amorphous Pr0.6Zr0.4O1.03N0.44 on GaAs by ML-r2SCAN with hybrid band edges (remark: a learned potential made the glass; this method failed a lab check; 4f levels left out) => conduction band step from GaAs to Pr0.6Zr0.4O1.03N0.44 1.30 eV
amorphous B0.9Nd0.1O1.5 on 4H-SiC by ML-r2SCAN with hybrid band edges (remark: a learned potential made the glass; this method failed a lab check; 4f levels left out) => conduction band step from 4H-SiC to B0.9Nd0.1O1.5 2.98 eV
amorphous Mg2Y2O5 on monolayer WS2 by ML-r2SCAN with hybrid band edges (remark: a learned potential made the glass; this method failed a lab check) => conduction band step from WS2 to Mg2Y2O5 2.97 eV
amorphous B2Hf2O7 on GaP by ML-r2SCAN with hybrid band edges (remark: a learned potential made the glass; this method failed a lab check) => conduction band step from GaP to B2Hf2O7 2.18 eV
4H-SiC channel with an a-Ti0.8Hf0.2O2 dielectric by ML-r2SCAN with hybrid band edges (remark: a learned potential made the glass; this method failed a lab check) => conduction band step from 4H-SiC to Ti0.8Hf0.2O2 -0.30 eV
amorphous Ti0.6Ga0.4O1.8 on AlGaAs2 by ML-r2SCAN with hybrid band edges (remark: a learned potential made the glass; this method failed a lab check) => conduction band step from AlGaAs2 to Ti0.6Ga0.4O1.8 0.15 eV
amorphous Sm2O3 on monolayer WSe2 by ML-r2SCAN with hybrid band edges (remark: a learned potential made the glass; this method failed a lab check; 4f levels left out) => conduction band step from WSe2 to Sm2O3 2.47 eV
4H-SiC channel with an a-Nd0.7Ta0.3O1.8 dielectric by ML-r2SCAN with hybrid band edges (remark: a learned potential made the glass; this method failed a lab check; 4f levels left out) => conduction band step from 4H-SiC to Nd0.7Ta0.3O1.8 0.24 eV